Estimates, from a fitted model

Columns: ML-estimated heat conductivity [W/mK]; ML-estimated formation enthalpy per atom [eV/atom]; ML-estimated Young modulus [gigapascals]
BaCePbS3F = 0.90, -2.30, 70
Ca2.958Mn0.003Fe0.099Al1.8818Sc0.0582Si3O12 = 6.9, -3.41, 260
InS(SH) = 3.45, -0.52, 37.6
Eu2S3 = 1.92, -2.18, 85
VN4 = 11.4, 0.12, 76
Sr3Lu2O5Cl2 = 2.52, -3.41, 108
AgCsF2 = 0.69, -1.99, 25.6
DyNaTe2 = 1.67, -1.49, 47.5